A fitted model's guesses for real and hypothetical materials:

ML-r2SCAN run on Ca8Sn3Ge (Pm-3m) finished: effective mass (holes) = 0.76 mₑ
ML-r²SCAN+rVV10 run on amorphous Si56B39Ca5 oxide (remark: a learned potential made the glass) finished: density (d) = 2.13 g/cc
an ML model of a dielectric-dependent hybrid + spin-orbit coupling run on AgNbO3/Ba0.5Pb0.5Hf0.75Ti0.25O3 on KTaO3(001) (remark: this method failed a lab check) finished: conduction band step from the first layer to the second layer = 1.28 eV
ML-r2SCAN run on trigonal Al2(AsO4)(PO4) (P3221, no. 154) finished: CBM effective mass = 0.62 mₑ
ML-HSE06 run on trigonal Rb2LiCoH6 (P-3m1, no. 164) finished: clamped-ion dielectric permittivity ε(∞) = 2.77
ML-r2SCAN run on monoclinic K2SrLiV3Cd2O12 (Cm, no. 8) finished: effective mass (holes) = 4.1 mₑ
ML-HSE06 run on rhombohedral Tl4La3BiS8 (R-3m, no. 166) finished: estimated bandgap energy = 1.66 eV
ML-r2SCAN run on tetragonal GaReO4 (I41md, no. 109) finished: bulk modulus B = 248 GPa
ML-r2SCAN run on NiSc/a-Al2O3 interface, interfacial oxygen 4.5 nm⁻² (remark: a learned potential made the glass) finished: work of separation with slabs frozen at the interface geometry = 3.14 J/m²
ML-r²SCANh run on tetragonal ordered CdW0.5Mo0.5O4 (I-4, no. 82) (remark: without LO-TO splitting) finished: maximum zone-center phonon frequency (no LO-TO splitting) = 953 1/cm
ML-r2SCAN run on orthorhombic Ru6Ga5Al (Cmmm, no. 65) finished: estimated bandgap energy = 0.00 eV
ML-r²SCAN+rVV10 run on melt-quenched amorphous La0.59Hf0.22Si0.1Zr0.09Ox (remark: a learned potential made the glass) finished: density (d) = 6.55 g/cc